Estimates, from a fitted model

# ML-estimated Young's modulus [gigapascals]; ML-estimated formation energy [eV/atom]; ML-estimated coefficient of linear thermal expansion [10⁻⁶/K]; ML-estimated shear modulus [gigapascals]
Zr3CrO4 | 240, -2.8, 8, 96
indium ytterbium oxide (In3.4Yb0.6O3) | 90, -1.7, 13, 35.3
C3HfTiW | 480, -0.76, 7.1, 202
calcium nickel iron nitride (Ca2NiFeN2) | 130, -0.74, 13, 52
intermetallic Y0.65Zr0.35 | 66, -0.06, 9, 25.8
Lu6MnSi4S18 | 73, -1.6, 7.6, 28.5
Y3GaSi2C | 150, -0.75, 10, 63
Ho0.99Y0.01 | 65, -0.08, 10, 26.5
Mn0.7Fe0.3CoGe | 170, -0.24, 13, 66
Zr0.1Nb0.9C0.87 | 440, -0.74, 7.3, 187
Nb0.2Hf0.8C | 470, -1.0, 7.6, 201
intermetallic ScCoRu4 | 220, -0.14, 9, 80
intermetallic YNbPt | 120, -0.73, 9, 43.9
tantalum ruthenium carbide (Ta4RuC3) | 380, -0.59, 6.8, 155
zinc manganese palladium antimonide (ZnMnPd2Sb2) | 80, -0.46, 14, 29.0
iron gallium antimonide (FeGa1.22Sb1.78) | 110, -0.14, 13, 41.5
BMn3P | 260, -0.51, 13, 103
Ti3Si0.46Ge0.54C2 | 320, -0.9, 9, 133
Yb2Y2Lu2Si6O21 | 190, -3.5, 3.5, 68
La1.09Ho1.91NbO7 | 180, -3.6, 10, 73
Bi1.94Sb0.06Se3 | 48, -0.28, 15, 18.9
ordered ZrSn0.5Si0.5 | 170, -0.9, 9, 68
intermetallic Hf0.35Mn0.65 | 210, -0.22, 12, 90
intermetallic Sr2V | 21, 0.16, 21, 8.4
dysprosium niobium tantalum oxide (Dy3Nb0.63Ta0.37O7) | 200, -3.7, 9, 80
intermetallic AlGa2Ni2 | 190, -0.50, 13, 74
erbium nickel oxide (Er6Ni2O11) | 200, -3.3, 10, 79
intermetallic CeFeAl4 | 150, -0.43, 13, 58
lanthanum dysprosium niobium oxide (LaDy2NbO7) | 190, -3.6, 10, 74
intermetallic Tb2Er6Ti | 62, -0.08, 11, 24.7
lithium lead oxide (Li2PbO2) | 67, -1.6, 20, 26.6
Fe0.8Co0.25Te | 54, -0.16, 16, 20.6